formula & symmetry & method & electron effective mass [electron masses] \\
\hline
GeMo2O6 & Pnnm & ML-r²SCAN & 2.8 \\
Al2 Li1 O6 Ta1 & #146 & ML-r²SCAN & 3.0 \\
As2 K3 Pr1 & #72 & ML-r2SCAN+rVV10 & 0.33 \\
ScCl3 & C2/m & ML-r2SCAN+rVV10 & 3.2 \\
Cl6 I2 Na3 Zr1 & #12 & ML-r2SCAN+U & 7.6 \\
I2 Mg4 P1 Sb1 & #10 & ML-r2SCAN+rVV10 & 0.34 \\
O5 Sc2 Ti1 & #69 & ML-r2SCAN, without spin-orbit coupling, over all directions & 1.64 \\
Cr1 O6 Sr3 Y1 & #167 & ML-r²SCAN & 3.4 \\
ordered Ca3Al0.5Ga0.5F9 & #2 & ML-r²SCAN & 0.68 \\
Bi6 Mo1 O18 Ti3 & #1 & ML-r²SCAN & 2.10 \\
Bi1 Cl8 Rb6 & #225 & ML-r2SCAN+U+rVV10 & 2.53 \\
H6C4S7O14 & P21/c & ML-r2SCAN+rVV10 & 12.4 \\
CsNaAl2Cl8 & R-3 & ML-r2SCAN+rVV10 & 0.45 \\
C18H12CrN2I2 & #4 & ML-r2SCAN+rVV10 & 9.8 \\
NaSiON & Pca21 & ML-r²SCAN & 0.45 \\
Br5 Cl1 Rb2 Re1 & #107 & ML-r2SCAN+rVV10 & 2.01 \\
C32H26N2O12 & #2 & ML-r2SCAN, without spin-orbit coupling, over all directions & 8.1 \\
F1 O4 Sr2 V1 & #57 & ML-r²SCAN & 7.9 \\
As1 S6 Sb3 & #36 & ML-r2SCAN+rVV10 & 0.80 \\
Cl5 Nb1 Rb2 S1 & #107 & ML-r2SCAN+rVV10 & 1.94 \\
K2Re3SiSe8 & C2/c & ML-r²SCAN & 2.29 \\
O23 Rb6 Zr10 & #88 & ML-r²SCAN & 2.27 \\
Pb1 Rb2 Sb2 Sn1 & #156 & ML-r2SCAN+rVV10 & 0.251 \\
NaY3Si3SeS8 & P21/c & ML-r²SCAN & 1.28 \\